ML-r2SCAN+U+rVV10 predicts that VLiCl4 (#2) has a spacing of the two lowest conduction bands in the spin channel of the CBM of 0.36 eV.
ML-r2SCAN+rVV10 predicts that Mn2Ti2NaK3S8 (#4) has a spacing of the two lowest conduction bands in the spin channel of the CBM of 0.00 eV.
ML-DFT (r2SCAN) predicts that SrLuCuSe2S (Cmcm) has a spacing of the two lowest conduction bands in the spin channel of the CBM of 0.32 eV.
ML-DFT (r2SCAN) gives IrSr2SnO5 (#11) a spacing of the two lowest conduction bands in the spin channel of the CBM of 0.02 eV.
ML-DFT (r2SCAN) gives WCuO4 (#146) a spacing of the two lowest conduction bands in the spin channel of the CBM of 0.03 eV.
ML-r2SCAN+U predicts that Cr2La2CaO7 (#139) has a spacing of the two lowest conduction bands in the spin channel of the CBM of 0.24 eV.
ML-DFT (r2SCAN) gives PbRu3Rb10O17 (#111) a spacing of the two lowest conduction bands in the spin channel of the CBM of 0.01 eV.
ML-DFT (r2SCAN) predicts that IO5V (#15) has a spacing of the two lowest conduction bands in the spin channel of the CBM of 0.05 eV.
ML-r2SCAN+U predicts that MoCrVCa2Li2O9 (#43) has a spacing of the two lowest conduction bands in the spin channel of the CBM of 0.06 eV.
ML-r2SCAN+rVV10 predicts that C8H10CoN4O6Se2 (#2) has a spacing of the two lowest conduction bands in the spin channel of the CBM of 0.12 eV.
ML-r2SCAN+U gives Mo2CuPb2F14 (#15) a spacing of the two lowest conduction bands in the spin channel of the CBM of 0.01 eV.
ML-r2SCAN+U gives Ni2U3La6Na10K9O26 (#6) a spacing of the two lowest conduction bands in the spin channel of the CBM of 0.09 eV.